# Neural-network predictions for possibly hypothetical materials (not simulated directly)

Ca3SnSe4 (R-3m, #166), Ca vacancy defect (VCa) / ML-r2SCAN+rVV10 with HSE06 band edges (remark: further charges may be stable) / transition level ε(0/+1) measured from the VBM: 0.0 eV
MoS2 (P6_3/mmc, #194), substitutional F impurity at the S site (FS) / ML-r²SCAN (remark: further charges may be stable) / transition level ε(0/+1) measured from the VBM: 0.6 eV